# Learned estimates of DFT results for real and hypothetical materials (not first-principles results)

With ML-r2SCAN+rVV10, we obtain for bilayer MoNI3 (remark: this method failed a lab check) a work of separation W_sep of 0.216 J m⁻².
Calculations on bilayer Rh3Pb2Te2 with ML-r2SCAN+rVV10 (remark: this method failed a lab check) yield a work of separation W_sep of 0.568 J m⁻².
With ML-r2SCAN+rVV10, we obtain for bilayer NbNSe (remark: this method failed a lab check) a work of separation W_sep of 0.331 J m⁻².
Calculations on bilayer Pb5S2Br6 with ML-r2SCAN+rVV10 (remark: this method failed a lab check) yield a work of separation W_sep of 0.256 J m⁻².
Calculations on bilayer ReSeTe with ML-r2SCAN+rVV10 (remark: this method failed a lab check) yield a work of separation W_sep of 0.336 J m⁻².
With ML-r2SCAN+rVV10, we obtain for bilayer B2Cr2O9 (remark: this method failed a lab check) a work of separation W_sep of 0.291 J m⁻².
Calculations on bilayer Sn3Cl8 with ML-r2SCAN+rVV10 (remark: this method failed a lab check) yield a work of separation W_sep of 0.215 J m⁻².
With ML-r2SCAN+rVV10, we obtain for bilayer Zn2Bi2Se5 (remark: this method failed a lab check) a work of separation W_sep of 0.339 J m⁻².
Calculations on bilayer GeNI with ML-r2SCAN+rVV10 (remark: this method failed a lab check) yield a work of separation W_sep of 0.238 J m⁻².
Calculations on bilayer TcTe2 with ML-r2SCAN+rVV10 (remark: this method failed a lab check) yield a work of separation W_sep of 0.329 J m⁻².
With ML-r2SCAN+rVV10, we obtain for bilayer NiHI (remark: this method failed a lab check) a work of separation W_sep of 0.262 J m⁻².
Calculations on bilayer Sb2Te2S with ML-r2SCAN+rVV10 (remark: this method failed a lab check) yield a work of separation W_sep of 0.308 J m⁻².